Estimates for ideal, clean interfaces

Calculations on rock-salt KF(100) grown on orthorhombic InSbS₃(001) with ML-predicted r2SCAN+rVV10 yield a work of separation of 0.21 J/m².
With ML-predicted r2SCAN+rVV10, we obtain for Fm-3m PbSe(100) on Fm-3m PbS(111) a work of separation of 0.29 J/m².
With ML-predicted r2SCAN+rVV10, we obtain for R-3 CaSnO3(01-12) on F-43m GaAs(110) a work of separation of 0.99 J/m².
With ML-predicted r2SCAN+rVV10, we obtain for cubic Y₂O₃(110) grown on orthorhombic Gd₃GaO₆(110) a work of separation of 1.8 J/m².